Estimates, from a fitted model

ML-estimated work function [electronvolts]
Ga3Ca4BaSi2N9 3.9
Ge0.99In0.01 4.7
K0.98Cu0.02 2.3
TlBi0.3Sb0.7O2 4.7